| Crystal | Symmetry | System | Functional | Remark | Result |
|---|---|---|---|---|---|
| Rh(111) bonded to rock salt-type ScN(001) | - | - | ML-r2SCAN+rVV10 with HSE06 band edges | - | Schottky barrier to the conduction band 0.10 eV |
| CuNiSr | P-3m1, trigonal | - | ML-r2SCAN | - | orientation-averaged linear expansion coefficient α(300 K) 15.0 ppm/°C |
| Cu2Pd3Se | P4_132, cubic | (210) slab | ML-r2SCAN | - | surface formation energy 1.05 J/m^2 |
| Br2Co2O5Sr3 | Imm2, orthorhombic | - | ML-r2SCAN+U | - | m_h* 0.96 m_0 |
| CuSe3SrY | Cmcm, orthorhombic | (011) slab | ML-r2SCAN | - | surface formation energy 0.49 J/m^2 |
| As4F7H6OTl3 | P1, triclinic | - | ML-HSE06 | without LO-TO splitting | highest phonon wavenumber at q = 0 (without LO–TO splitting) 2641 cm^-1 |
| NbAl3 in contact with InAlP2(001) | - | - | ML-r2SCAN | - | interfacial energy 1.02 J/m^2 |
| Si0.1875Ge0.75Sn0.0625/GaAs0.75Sb0.25 heterostructure, strained to GaAs (110) | - | - | ML-HSE06 with spin–orbit coupling | this method failed a lab check | valence band offset E_v(Si0.1875Ge0.75Sn0.0625) − E_v(GaAs0.75Sb0.25) 0.16 eV |
| Au2ZrGa | C2/m | - | ML-r2SCAN | - | E_form -0.51 eV per atom |
| KLiNpTe3 | P2_1/m, monoclinic | - | ML-HSE06 | - | predicted E_g 1.33 eV |
| InSrZn | P-6m2, hexagonal | - | ML-r2SCAN | - | Drude plasma energy ħΩ_p 4.68 eV |
| NH4La(SeO4)2 | P21/m | - | ML-r2SCAN | - | predicted E_g 4.67 eV |
| Ca2Ir4Mg4SnSr | P2/m, monoclinic | - | ML-r2SCAN | - | predicted E_g 0.00 eV |
| Y5Sn3 in contact with 3C-SiC(110) | - | - | ML-r2SCAN with HSE06 band edges | this method failed a lab check | Schottky barrier to the conduction band 0.57 eV |
| amorphous Si10As15Se75 | - | - | ML-r2SCAN+D3 | a learned potential made the glass | per-atom formation energy -0.09 eV per atom |
| Ca4O6Ti | R-3c, rhombohedral | (11-20) slab | ML-r2SCAN | - | hydrogen adsorption energy calculated with the r²SCAN functional 0.17 eV |
| NP3Sr6 | R-3, rhombohedral | - | ML-r2SCAN | without LO-TO splitting | highest phonon wavenumber at q = 0 (without LO–TO splitting) 343 cm^-1 |
| CoGe2Hf6 | P-62m, hexagonal | - | ML-r2SCAN | - | Drude plasma energy ħΩ_p 3.58 eV |
| ScMgAu4Al2 | R-3m | - | ML-r2SCAN | - | bulk modulus B 116 GPa |
| Pbcm PbO(100) on I41/amd HfSiO4(100) | - | - | ML-r2SCAN+rVV10 | this method failed a lab check | separation work 0.36 J/m^2 |
| LiMg16Sr2 | R3m, rhombohedral | (02-21) slab | ML-r2SCAN | - | surface formation energy 0.73 J/m^2 |
| amorphous SiO2/HfO2 stack with an oxide layer whose cations are 50% niobium and 50% samarium | - | - | ML-r2SCAN | a learned potential made the glass; this method failed a lab check; the HfO2 is largely crystalline | threshold voltage shift ΔV_th -0.253 V |
| Cu5Nd5O13 | P2/m, monoclinic | - | ML-r2SCAN | - | Drude plasma energy ħΩ_p 1.76 eV |
| CrO6Sr2Ta | I4/m, tetragonal | - | ML-r2SCAN+U and HSE06 | - | static dielectric constant κ 21.4 |